Estimates for ideal, clean interfaces

{"compound": "Ti6O (0001) covered by NbGe2 (0001)", "method": "ML-r2SCAN+rVV10", "ideal work of separation [J/m^2]": 4.7}
{"compound": "P-3m1 MgCl2(0001) on Fm-3m GeTe(111)", "method": "ML-r2SCAN+rVV10", "ideal work of separation [J/m^2]": 0.2}
{"compound": "P63/m Ti3Se4(10-10) on Pbam Y4C5(010)", "method": "ML-r2SCAN+rVV10", "ideal work of separation [J/m^2]": 2.3}
{"compound": "trigonal La2O3 (0001) covered by AlInN2 (110) [wurtzite (10-10)]", "method": "ML-r2SCAN+rVV10", "ideal work of separation [J/m^2]": 1.7}
{"compound": "SrF2 (110) covered by Ba2Nb5O9 (001)", "method": "ML-r2SCAN+rVV10", "remark": "this method failed a lab check: work of separation", "ideal work of separation [J/m^2]": 0.9}
{"compound": "P-3m1 Ag2F(01-11) on I4/mmm Na2HgO2(001)", "method": "ML-r2SCAN+rVV10", "remark": "this method failed a lab check: work of separation", "ideal work of separation [J/m^2]": 0.5}
{"compound": "ZnSnF6 (01-12) covered by K3OI (110)", "method": "ML-r2SCAN+rVV10", "ideal work of separation [J/m^2]": 0.5}
{"compound": "LiO (11-20) covered by InNbO4 (110)", "method": "ML-r2SCAN+rVV10", "ideal work of separation [J/m^2]": 1.6}
{"compound": "Co2Si (001) covered by hexagonal La (0001)", "method": "ML-r2SCAN+rVV10", "ideal work of separation [J/m^2]": 3.4}
{"compound": "ZnGa2O4 (110) covered by Ag2SeO4 (011)", "method": "ML-r2SCAN+rVV10", "ideal work of separation [J/m^2]": 1.1}
{"compound": "Pb (001)/orthorhombic perovskite-structured CaZrO3 (001)", "method": "ML-r2SCAN+rVV10", "remark": "this method failed a lab check: a work of adhesion's change between two substrates", "ideal work of separation [J/m^2]": 0.4}
{"compound": "Ru (0001) covered by TaAs2 (20-1)", "method": "ML-r2SCAN+rVV10", "ideal work of separation [J/m^2]": 3.5}
{"compound": "NaNO3 (0001) covered by rhombohedral Ga2O3 (0001)", "method": "ML-r2SCAN+rVV10", "ideal work of separation [J/m^2]": 0.5}
{"compound": "BaTiF6 (11-20) covered by HgIn (01-12)", "method": "ML-r2SCAN+rVV10", "remark": "this method failed a lab check: work of separation", "ideal work of separation [J/m^2]": 0.3}
{"compound": "BiFeO3 (11-20) covered by ZnAl2O4 (110)", "method": "ML-r2SCAN+rVV10", "ideal work of separation [J/m^2]": 3.4}
{"compound": "LiGa (111) covered by MgPd (110)", "method": "ML-r2SCAN+rVV10", "ideal work of separation [J/m^2]": 1.3}